Machine-learning estimates, not calculations

surrogate HSE06 predicts that interstitial Cu with the F-on-O substitution as its nearest neighbour in α-quartz SiO2 (P3221) (remark: shallow levels aren't counted) has a transition level below conduction band (+3/+2) of 7.17 eV.

ML-predicted HSE06 gives interstitial Fe directly beside Ca on the Ga sublattice in zinc-blende GaAs (remark: shallow levels aren't counted) a distance of the 0/-1 level below the conduction band of 0.26 eV.

ML-HSE06 predicts that Nb on the Al site paired with a C atom at an interstitial site in α-Al2O3 (R-3c) (remark: shallow levels aren't counted) has a ε(+3/+2) measured down from the conduction band edge of 5.74 eV.

surrogate HSE06 predicts that Na on In's site next to a vacancy of Zn in crystalline InGaZnO4, with Ga and Zn ordered in rows (remark: shallow levels aren't counted) has a transition level below conduction band (-3/-4) of 0.9 eV.

surrogate HSE06 gives Sc on Zn's site next to a vacancy of O in wurtzite ZnO (remark: shallow levels aren't counted) a distance of the +3/+1 level below the conduction band of 1.34 eV.

estimated HSE06 gives the F_i defect directly beside the Cu_Ga substitutional defect in wurtzite GaN (remark: shallow levels aren't counted) a 0/-1 transition level relative to the CBM (downward) of 2.12 eV.

ML-predicted HSE06 predicts that the Sb_Mg-Y_Mg complex in periclase (MgO) (remark: shallow levels aren't counted) has a E_C − ε(+2/0) of 1.59 eV.

ML-predicted HSE06 predicts that a Li atom at an interstitial site beside an As atom occupying a N site in beta-Si3N4 (remark: shallow levels aren't counted) has a CBM-referenced depth of ε(+1/-1) of 1.48 eV.

surrogate HSE06 predicts that the first-neighbour pair formed by an extra F atom between lattice sites and C substituting for O in β-Ga2O3 (remark: shallow levels aren't counted) has a transition level below conduction band (+3/+1) of 1.7 eV.

ML-predicted HSE06 predicts that the Zr_Zn-Na_i complex in zinc-blende ZnTe (remark: shallow levels aren't counted) has a +3/+1 transition level relative to the CBM (downward) of 1.35 eV.

ML-HSE06 predicts that the Be_B-F_N complex in h-BN (P63/mmc) (remark: shallow levels aren't counted) has a ε(+1/0) measured down from the conduction band edge of 1.77 eV.

ML-predicted HSE06 predicts that the 1NN complex of one Au atom in place of a host Si atom with one O atom in an interstitial position in 4H-SiC (remark: shallow levels aren't counted) has an energy of the -2/-3 transition below the conduction band bottom of 0.1 eV.

ML-estimated HSE06 predicts that a Zn atom occupying a Hf site beside an Al_Hf substitution in Hf0.5Zr0.5O2 in hafnia's polar orthorhombic form, with Hf and Zr in alternate (001) planes (remark: shallow levels aren't counted) has an energy of the -3/-5 transition below the conduction band bottom of 0.06 eV.

estimated HSE06 predicts that the Ag_C-H_i pair in C (Fd-3m) (remark: shallow levels aren't counted) has a transition level below conduction band (-1/-2) of 1.91 eV.

ML-HSE06 predicts that the nearest-neighbour pair of one Mg atom in place of a host Hf atom and the I-on-O substitution in polar orthorhombic HfO2 (remark: shallow levels aren't counted) has a +4/+3 thermodynamic level below the CBM of 5.71 eV.

ML-HSE06 predicts that Cu substituting for Al adjacent to substitutional P on the Al site in rhombohedral LaAlO3 (remark: shallow levels aren't counted) has a E_C − ε(+3/+2) of 5.22 eV.